ML estimates (not first-principles results):

With ML-r²SCAN+rVV10, we obtain for Cmc21 Ca3Ti2O7(100) on Fm-3m Pt(111) (remark: this method failed a lab check) a separation work of 1.52 J m⁻².

With ML-r²SCAN with HSE06 band edges, we obtain for C on N's site in Be2SnGeN4 [I-4] (remark: further charges may be stable) a (0/-) thermodynamic transition level above the valence band edge of 1.46 eV.

Calculations on the (11-2) surface plane of V11Co4Ni19Ir6 intermetallic [C2/m, no. 12] with ML-DFT (r2SCAN) yield an electron work function of 4.99 eV.

With ML-DFT (r2SCAN), we obtain for K2Ag5Au5 intermetallic [P2_1/m, no. 11] a bulk resistivity at room temperature of 10.6 uOhm cm.